Values estimated by a neural network (not simulated directly):

MoNi3 on InAs(110) by ML-r2SCAN with HSE06 band edges (remark: this method failed a lab check) → electron barrier -0.5 eV
film of SrSi on GaN(0001) by ML-r2SCAN with HSE06 band edges (remark: this method failed a lab check) → electron barrier 0.3 eV